Predictions of a model fitted to DFT.

Task: estimate the ML-r2SCAN+U and HSE06 result for Ba8CaNi4Sn3O24 [I4/m, No. 87].
Answer: clamped-ion dielectric permittivity ε(∞) 5.54

Q: What does ML-r2SCAN give for BaLu2ThO6 [I4/mmm, No. 139]?
A: The clamped-ion dielectric permittivity ε(∞) is 4.23.

Task: estimate the ML-HSE06 result for Be2Si5N8 [Pmn21, No. 31].
Answer: clamped-ion dielectric permittivity ε(∞) 4.02

Q: What does ML-HSE06 give for K3Co(IO3)6 [P-1, No. 2]?
A: The clamped-ion dielectric permittivity ε(∞) is 3.47.

Task: estimate the ML-HSE06 result for YCl2F [C2/c, No. 15].
Answer: clamped-ion dielectric permittivity ε(∞) 2.96

Q: What does ML-HSE06 give for ZnGa2Se2S2 [C2, No. 5]?
A: The clamped-ion dielectric permittivity ε(∞) is 5.89.

Q: What does ML-HSE06 give for RbBa2Zr3GaF14 [C2/c, No. 15]?
A: The clamped-ion dielectric permittivity ε(∞) is 2.69.

Q: What does ML-HSE06, on the structure from r2SCAN+D4 give for S3P8 [P-3m1, No. 164]?
A: The electronic contribution to the relative permittivity at the HSE06 level is 6.48.

Q: What does ML-r2SCAN+U and HSE06 give for WTeO6 [Cmme]?
A: The clamped-ion dielectric permittivity ε(∞) is 4.63.

Task: estimate the ML-r2SCAN result for TlCuS [Pnma, No. 62].
Answer: r2SCAN electronic dielectric constant 12.7

Q: What does ML-HSE06 give for BaZnMnF6 [P21/m, No. 11]?
A: The clamped-ion dielectric permittivity ε(∞) is 2.33.

Task: estimate the ML-HSE06 result for Sr5(BO3)3Cl [C2221, No. 20].
Answer: clamped-ion dielectric permittivity ε(∞) 2.79

Q: What does ML-HSE06 give for SrZr2O5 [Cmmm, No. 65]?
A: The clamped-ion dielectric permittivity ε(∞) is 3.94.

Task: estimate the ML-r2SCAN and r2SCAN+rVV10 result for Ba2Ga2Te4Se5 [P3].
Answer: clamped-ion dielectric permittivity ε(∞) 7.79

Task: estimate the ML-HSE06 result for Ba2Sc(PO4)2 [C2/m].
Answer: clamped-ion dielectric permittivity ε(∞) 2.95

Task: estimate the ML-HSE06 result for Ca6TiO8 [R-3m, No. 166].
Answer: clamped-ion dielectric permittivity ε(∞) 3.46

Task: estimate the ML-HSE06 result for Mn2FeCr3O8 [R-3m].
Answer: clamped-ion dielectric permittivity ε(∞) 4.61

Q: What does ML-r2SCAN and r2SCAN+rVV10 give for BaLaAs2S6 [P21/c, No. 14]?
A: The clamped-ion dielectric permittivity ε(∞) is 6.36.

Task: estimate the ML-HSE06 result for Fe2Si3Ni3B2O14 [R3, No. 146].
Answer: clamped-ion dielectric permittivity ε(∞) 3.25

Task: estimate the ML-r2SCAN result for Cu2BeSnS4 [I-4].
Answer: r2SCAN electronic dielectric constant 8.7

Task: estimate the ML-r2SCAN result for La2CePN5 [P4/ncc, No. 130].
Answer: r2SCAN electronic dielectric constant 9.1

Task: estimate the ML-r2SCANh result for MgZnPd2O6 [C2/m, No. 12].
Answer: clamped-ion dielectric permittivity ε(∞) 5.76

Q: What does ML-HSE06 give for ordered Ca0.4Ba0.6O [Immm, No. 71]?
A: The clamped-ion dielectric permittivity ε(∞) is 3.63.

Q: What does ML-r2SCAN and r2SCAN+rVV10 give for CsCuS4 [P212121, No. 19]?
A: The clamped-ion dielectric permittivity ε(∞) is 4.94.